Sc4SiCN4O4 [P-1], at 300 K by ML-r2SCAN meta-GGA → frequency below which heat is carried (90%) 288 cm-1
URhF<sub>6</sub> [R-3], temperature: 300 K by ML-r2SCAN meta-GGA → frequency below which heat is carried (90%) 132 cm-1
SbP<sub>8</sub> [P-1], temperature: 300 K by ML-r2SCAN+rVV10 → frequency below which heat is carried (90%) 202 cm-1
In<sub>7</sub>TlSb<sub>8</sub> [I4/mmm], temperature: 300 K by ML-r2SCAN+rVV10 → frequency below which heat is carried (90%) 86 cm-1
Ba<sub>2</sub>Pt<sub>3</sub>W<sub>3</sub>O<sub>14</sub> [Cm], temperature: 300 K by ML-r2SCAN meta-GGA → frequency below which heat is carried (90%) 181 cm-1
Mg<sub>3</sub>CdS<sub>4</sub> [Pmn2<sub>1</sub>], temperature: 300 K by ML-r2SCAN meta-GGA → frequency below which heat is carried (90%) 130 cm-1
Mg<sub>3</sub>InAlO<sub>6</sub> [Pmma], temperature: 300 K by ML-r2SCAN meta-GGA → frequency below which heat is carried (90%) 262 cm-1
MnSc<sub>2</sub>TiO<sub>6</sub> [R3], temperature: 300 K by ML-r2SCAN+U → frequency below which heat is carried (90%) 196 cm-1
Sc6IrO12 [R-3], at 300 K by ML-r2SCAN meta-GGA → frequency below which heat is carried (90%) 208 cm-1
SrVSbO<sub>6</sub> [P4<sub>2</sub>nm], temperature: 300 K by ML-r2SCAN+U → frequency below which heat is carried (90%) 249 cm-1
Ba<sub>3</sub>WO<sub>6</sub> [C2/c], temperature: 300 K by ML-r2SCAN+U → frequency below which heat is carried (90%) 269 cm-1
Li<sub>4</sub>Sc<sub>3</sub>RuO<sub>9</sub> [P2<sub>1</sub>], temperature: 300 K by ML-r2SCAN meta-GGA → frequency below which heat is carried (90%) 224 cm-1